To the reader: each result here is what a machine-learned model estimates the named functional would give, not a calculation or measurement. Some random noise has been added.

The value we adopt for the surrogate HSE06 total association energy (energy released when the vacancy and all dopants come together, all species neutral) of a monovacancy with two Be and one Se substituted in its first shell in silicon is 6.1 eV.
For Ge with one Si atom in place of a host Ge atom sitting right next to vanadium occupying one Ge site, the pair stabilization energy (energy saved by combining two neutral defects into a neutral complex) at the surrogate HSE06 level of theory is 0.3 eV.
For the Na-on-Si substitution directly beside a single H interstitial in Si, the neutral-pair binding energy (positive when the pair is more stable than its separate neutral parts) expected from surrogate HSE06 is 2.4 eV.
Here the cluster binding energy (isolated neutral vacancy and dopants minus the neutral cluster) for a vacancy with two N and two Sb on neighbouring lattice sites in germanium is given by surrogate HSE06 as 5.91 eV.
Entry for a vacant lattice site in germanium after capturing one Nb atom in an interstitial position: surrogate HSE06 binding energy (energy released when two neutral defects form a neutral pair) = 2.86 eV.
The surrogate HSE06 number for the total neutral-cluster binding energy of a monovacancy with one Mg and two B substituted in its first shell in Si (Fd-3m) is 3.74 eV.
The table lists the surrogate HSE06 interstitial detachment energy (cost of moving the added interstitial far from the cluster, all species neutral) for an interstitial Li atom added to a vacancy whose nearest neighbours include one In in silicon as 1.5 eV.
Result for the complex formed when Cu at an interstitial site joins the dopant-decorated vacancy N3V in Si, surrogate HSE06 level, attachment energy (one extra neutral interstitial joining a neutral cluster, positive if bound): about 2.4 eV.
According to surrogate HSE06, the binding energy (separated minus paired, all defects neutral) for the 1NN complex of Br substituting for Ge with substitutional La on the Si site in SiGe equals 3.4 eV.
